Estimated by a model fitted to DFT

compound & method & remark & interfacial work of separation [J/m^2] \\
\hline
P21/c MoO2(010) on P41212 SiO2(101) & ML-predicted r2SCAN+rVV10 & this method failed a lab check: work of separation & 2.42 \\
LiTl(110)/Sb₂Se₃(100) interface & ML-predicted r2SCAN+rVV10 & this method failed a lab check: work of separation & 0.68 \\
Pt₃Ge(101)/SrTl(110) interface & ML-predicted r2SCAN+rVV10 & - & 2.51 \\
Nb₅N₆(101̄2)/RbSmSe₂(101̄1) interface & ML-predicted r2SCAN+rVV10 & this method failed a lab check: work of separation & 0.91 \\
AlGaN₂(010) [wurtzite (10-10)]/Cu₂MgSiS₄(110) interface & ML-predicted r2SCAN+rVV10 & - & 0.86 \\
LaMg(100)/Bi(0001) interface & ML-predicted r2SCAN+rVV10 & - & 1.92 \\
TaGe₂(101̄1)/hexagonal Co(101̄0) interface & ML-predicted r2SCAN+rVV10 & - & 3.52 \\
P63mc MoN(10-11) on Fm-3m Xe(111) & ML-predicted r2SCAN+rVV10 & this method failed a lab check: work of separation & 0.43 \\